Predictions of a model fitted to DFT for known or invented materials (not calculations):

* non-crystalline Sb$_{16}$Ge$_{18}$Te$_{58}$S$_8$: ML-r2SCAN+D3 (remark: a learned potential made the glass) formation energy 0.00 eV/atom
* non-crystalline Ge$_{20}$Se$_{33}$Te$_{47}$: ML-r2SCAN+D3 (remark: a learned potential made the glass) formation energy -0.01 eV/atom
* non-crystalline 72.2SiO$_2$–18.3Al$_2$O$_3$–9.5TiO$_2$ (mol%): ML-r2SCAN (remark: a learned potential made the glass) formation energy -2.98 eV/atom
* amorphous S81Sc19 oxide: ML-r2SCAN (remark: a learned potential made the glass) formation energy -2.34 eV/atom
* amorphous Se84Y16 oxide: ML-r2SCAN (remark: a learned potential made the glass) formation energy -1.77 eV/atom
* non-crystalline Ge$_{16}$Ga$_{14}$Te$_{60}$Se$_{10}$: ML-r2SCAN+D3 (remark: a learned potential made the glass) formation energy -0.09 eV/atom
* amorphous Si94Ti6 oxynitride with 21% N: ML-r2SCAN (remark: a learned potential made the glass) formation energy -2.45 eV/atom
* non-crystalline Si$_{0.53}$Sr$_{0.28}$Al$_{0.14}$Ti$_{0.05}$O$_{1.139}$N$_{0.34}$: ML-r2SCAN (remark: a learned potential made the glass) formation energy -2.65 eV/atom
* non-crystalline As$_9$Se$_{91}$: ML-r2SCAN+D3 (remark: a learned potential made the glass) formation energy 0.07 eV/atom
* amorphous Al59Si19Ta15Ti7 oxide: ML-r2SCAN (remark: a learned potential made the glass) formation energy -3.05 eV/atom
* non-crystalline Si$_{0.75}$Y$_{0.18}$Ti$_{0.07}$O$_{1.586}$N$_{0.216}$: ML-r2SCAN (remark: a learned potential made the glass) formation energy -2.83 eV/atom
* amorphous S68Mg18Sr14 oxide: ML-r2SCAN (remark: a learned potential made the glass) formation energy -2.40 eV/atom
* amorphous Si70Mg30 oxynitride with 39% N: ML-r2SCAN (remark: a learned potential made the glass) formation energy -2.13 eV/atom
* amorphous Sb18Se82: ML-r2SCAN+D3 (remark: a learned potential made the glass) formation energy 0.00 eV/atom
* non-crystalline Si$_{0.89}$Sr$_{0.11}$O$_{1.328}$N$_{0.375}$: ML-r2SCAN (remark: a learned potential made the glass) formation energy -2.48 eV/atom
* non-crystalline Ge$_{18}$Sb$_{14}$Se$_{48}$S$_{20}$: ML-r2SCAN+D3 (remark: a learned potential made the glass) formation energy -0.19 eV/atom
* non-crystalline Bi$_{13}$Sb$_7$S$_{80}$: ML-r2SCAN+D3 (remark: a learned potential made the glass) formation energy -0.04 eV/atom
* non-crystalline Ge$_{40}$Si$_{28}$Se$_{28}$S$_4$: ML-r2SCAN+D3 (remark: a learned potential made the glass) formation energy -0.11 eV/atom
* non-crystalline 39.9Ga$_2$O$_3$–60.1TiO$_2$ (mol%): ML-r2SCAN (remark: a learned potential made the glass) formation energy -2.58 eV/atom
* non-crystalline 57.5Al$_2$O$_3$–26.8SiO$_2$–15.7TiO$_2$ (mol%): ML-r2SCAN (remark: a learned potential made the glass) formation energy -3.09 eV/atom
* non-crystalline Sr$_{0.32}$Si$_{0.32}$Al$_{0.19}$Ti$_{0.17}$O$_{0.894}$N$_{0.461}$: ML-r2SCAN (remark: a learned potential made the glass) formation energy -2.49 eV/atom
* amorphous Ge48Mg38Y14 oxynitride with 7% N: ML-r2SCAN (remark: a learned potential made the glass) formation energy -2.49 eV/atom
* non-crystalline As$_{21}$Ga$_6$Te$_{73}$: ML-r2SCAN+D3 (remark: a learned potential made the glass) formation energy 0.07 eV/atom
* non-crystalline Si$_{0.84}$Al$_{0.09}$Ta$_{0.07}$O$_{1.423}$N$_{0.378}$: ML-r2SCAN (remark: a learned potential made the glass) formation energy -2.45 eV/atom
* amorphous Si0.81Ti0.16Y0.03OxNy (N/(N+O) = 0.06): ML-r2SCAN (remark: a learned potential made the glass) formation energy -2.83 eV/atom
* non-crystalline 60.1SiO$_2$–29.4Y$_2$O$_3$–10.5Ta$_2$O$_5$ (mol%): ML-r2SCAN (remark: a learned potential made the glass) formation energy -3.30 eV/atom
* non-crystalline Sb$_{21}$Te$_6$Si$_4$Se$_{69}$: ML-r2SCAN+D3 (remark: a learned potential made the glass) formation energy -0.10 eV/atom
* amorphous Si64Sr36 oxynitride with 12% N: ML-r2SCAN (remark: a learned potential made the glass) formation energy -2.84 eV/atom
* non-crystalline Si$_{0.72}$Al$_{0.28}$O$_{0.989}$N$_{0.581}$: ML-r2SCAN (remark: a learned potential made the glass) formation energy -2.18 eV/atom
* non-crystalline Ge$_{20}$Sb$_9$Si$_{13}$Te$_{46}$Se$_{12}$: ML-r2SCAN+D3 (remark: a learned potential made the glass) formation energy -0.01 eV/atom
* non-crystalline Ge$_{54}$Se$_{34}$Te$_{12}$: ML-r2SCAN+D3 (remark: a learned potential made the glass) formation energy -0.05 eV/atom
* amorphous Sb28Ge27S45: ML-r2SCAN+D3 (remark: a learned potential made the glass) formation energy -0.13 eV/atom